Machine-learning estimates, not calculations

monoclinic hafnium(IV) oxide, nearest-neighbor Ta_Hf–Sc_Hf pair
functional: ML-estimated DFT-HSE06
remark: shallow levels aren't counted
charge-state transition level (2-/-) referenced to the VBM: 5.39 eV

monoclinic ZrO2 in P21/c, In on Zr's site next to Mg on Zr's site
functional: surrogate DFT-HSE06
remark: shallow levels aren't counted
charge-state transition level (-/0) referenced to the VBM: 1.01 eV

gallium monoarsenide (GaAs), nearest-neighbor v_Ga–Mo_Ga pair
functional: ML-predicted DFT-HSE06
remark: shallow levels aren't counted
charge-state transition level (0/+) referenced to the VBM: 0.01 eV

α-quartz silicon(IV) oxide in P3₂21, No. 154, nearest-neighbor Y_Si–As_Si pair
functional: estimated DFT-HSE06
remark: shallow levels aren't counted
charge-state transition level (0/+) under the CBM: 6.66 eV

4H-carborundum, nickel hopping between interstitial positions, q = +1
functional: ML-predicted DFT-HSE06
migration barrier: 1.72 eV

α-aluminum(III) oxide, nearest-neighbor K_Al–Al_O pair
functional: estimated DFT-HSE06
remark: shallow levels aren't counted
charge-state transition level (4+/5+) referenced to the VBM: 1.19 eV

wurtzite AlN in P63mc, Fe on Al's site next to interstitial N
functional: ML-predicted DFT-HSE06
pairing energy (> 0 is attractive) for Fe_Al⁻ + Nᵢ⁻ -> (Fe_Al–Nᵢ)²⁻: 0.29 eV

α-quartz germanium(IV) oxide, nearest-neighbor S_O–N_O pair
functional: ML-predicted DFT-HSE06
remark: shallow levels aren't counted
charge-state transition level (0/+) referenced to the VBM: 3.05 eV

diamond cubic Si in Fd-3m, Mo on Si's site next to Sn on Si's site
functional: ML-DFT-HSE06
pairing energy (> 0 is attractive) for E_F = E_v + E_g/2: 0.18 eV

HfZrO4 in Pc, N on O's site next to Na on Hf's site, an ordered alloy
functional: estimated DFT-HSE06
remark: shallow levels aren't counted
charge-state transition level (-/0) referenced to the VBM: 2.48 eV